Machine-learning estimates, not calculations

| crystal | theory | remark | work of separation [J/m²] |
|---|---|---|---|
| tetragonal Zr3GeO8(001) covered by fcc Co(100) | ML-predicted r2SCAN+rVV10 | this method failed a lab check: work of separation | 1.8 |
| cubic SnF3(110) covered by cubic TiN(100) | ML-predicted r2SCAN+rVV10 | this method failed a lab check: work of separation | 1.9 |
| orthorhombic NiSi(111) covered by Td-WTe2(001) | ML-predicted r2SCAN+rVV10 | - | 1.1 |
| Fm-3m LaH2(111) on Cmc21 MoP2(111) | ML-predicted r2SCAN+rVV10 | - | 2.2 |
| fcc Pb(100) covered by tetragonal NbP(001) | ML-predicted r2SCAN+rVV10 | - | 2.3 |
| Fm-3m NbN(100) on P63/mmc Li3P(0001) | ML-predicted r2SCAN+rVV10 | this method failed a lab check: work of separation | 1 |
| rhombohedral KErTe2(10-11) covered by tetragonal Ca4As2O(101) | ML-predicted r2SCAN+rVV10 | - | 1 |
| hexagonal YCuO2(11-22) covered by rock-salt MgO(100) | ML-predicted r2SCAN+rVV10 | - | 1.1 |